Estimated by a model fitted to DFT

theta-Al2O3, Sn_Al substitution beside a Be_Al substitution by surrogate HSE06 -> binding energy (positive if they attract) (between neutral defects) 4.86 eV
orthorhombic Si2N2O, Ge atom occupying a Si site paired with interstitial Mn by ML-HSE06 -> binding energy (positive if they attract) (Ge_Si(0) + Mn_i(+1) → Ge_Si–Mn_i(+1)) 0.57 eV
anatase TiO2 in I41/amd, B_Ti-Ti_O complex by estimated HSE06 -> complex binding energy with E_F at the host's own trapped hole's level 2.07 eV
β-Ga2O3 in C2/m, nearest-neighbour pair of Be substituting for Ga and the Te_O substitutional defect by ML-predicted HSE06 -> defect-pair binding energy for Be_Ga(-1) + Te_O(0) → Be_Ga–Te_O(-1) 0.76 eV
HfO2 in Pca21, Sn occupying one Hf site adjacent to a single C interstitial by surrogate HSE06 -> stabilization energy of the pair in Sn_Hf(0) + C_i(-2) → Sn_Hf–C_i(-2) 0.64 eV
diamond-cubic Ge in Fd-3m, nearest-neighbor pair of strontium at a germanium site and carbon at a germanium site by ML-HSE06 -> association energy for C_Ge(0) + Sr_Ge(-2) → C_Ge–Sr_Ge(-2) 1.04 eV
zinc-blende InP, 1NN complex of Sb on the In sublattice with a vacancy left by a missing In atom by ML-predicted HSE06 -> binding energy (Fermi level at the valence band's top) 0.31 eV
cubic Y2O3 in Ia-3, Cd_Y-Zr_Y complex by ML-predicted HSE06 -> binding energy (positive if they attract) (Cd_Y(0) + Zr_Y(+1) → Cd_Y–Zr_Y(+1)) 0.25 eV
zinc-blende ZnSe, Ge on Zn's site next to Sn on Zn's site by ML-estimated HSE06 -> binding energy associated with Ge_Zn(0) + Sn_Zn(+2) → Ge_Zn–Sn_Zn(+2) 0.29 eV
crystalline InGaZnO4, with Ga and Zn ordered in rows, single Fe atom replacing Ga directly beside Re occupying one Ga site by ML-predicted HSE06 -> energy gain upon Fe_Ga(0) + Re_Ga(+4) → Fe_Ga–Re_Ga(+4) -0.08 eV
sphalerite (ZnS), Nb on Zn's site next to P on Zn's site by ML-predicted HSE06 -> binding energy, neutral complex from neutral partners 1.19 eV
β-Si3N4 in P63/m, complex of Si on the N site and a Sn atom occupying a Si site by ML-predicted HSE06 -> reaction energy gain for Si_N(+1) + Sn_Si(0) → Si_N–Sn_Si(+1) 0.69 eV
Si-I, Pt occupying one Si site next to an extra Si atom between lattice sites by ML-estimated HSE06 -> binding energy (positive if they attract) (Pt_Si(0) + Si_i(+2) → Pt_Si–Si_i(+2)) 1.85 eV
wurtzite BeO in P63mc, complex of Si substituting for O and interstitial Na by ML-estimated HSE06 -> binding energy (positive if they attract) (between neutral defects) 5.46 eV
wurtzite AlN, In in place of one Al atom paired with a Cr_i interstitial by estimated HSE06 -> pair binding energy (In_Al(0) + Cr_i(+2) → In_Al–Cr_i(+2)) 0.07 eV
bulk hexagonal BN, one Ta atom in place of a host B atom with the Li_B substitutional defect as its nearest neighbour by surrogate HSE06 -> binding energy (positive if they attract) (Li_B(0) + Ta_B(+2) → Li_B–Ta_B(+2)) 1.97 eV
wurtzite ZnO, complex of Ta substituting for Zn and an extra, interstitial Co atom by ML-predicted HSE06 -> pair binding energy at total charge +2 -0.52 eV
α-quartz SiO2 in P3221, Nb on Si's site next to a vacancy of Si by ML-estimated HSE06 -> binding energy (attraction positive) for Nb_Si(0) + v_Si(-2) → Nb_Si–v_Si(-2) 3.98 eV
zinc-blende CdTe, nearest-neighbor pair of Zr replacing a Cd atom and In on the Cd site by ML-HSE06 -> reaction energy gain for In_Cd(+1) + Zr_Cd(+2) → In_Cd–Zr_Cd(+3) -0.47 eV
tetragonal GeO2, nearest-neighbour configuration of Be occupying one Ge site and the N interstitial by estimated HSE06 -> complex binding energy for total charge +3 2.75 eV
β-SiC, Co on Si's site next to Ge on Si's site by ML-HSE06 -> complex binding energy for total charge -1 -0.1 eV
hexagonal La2O3 in P-3m1, V_O-Cl_i pair by estimated HSE06 -> binding energy (positive if they attract) (v_O(0) + Cl_i(-1) → v_O–Cl_i(-1)) 0.56 eV
bulk 2H-WS2, one P atom in place of a host W atom and one H atom in an interstitial position side by side by surrogate HSE06 -> fixed-charge binding energy for P_W(-1) + H_i(+1) → P_W–H_i(0) 1.52 eV
cuprite Cu2O, Zr on Cu's site next to interstitial Na by ML-estimated HSE06 -> binding energy (positive if they attract) (Zr_Cu(+1) + Na_i(+1) → Zr_Cu–Na_i(+2)) -0.45 eV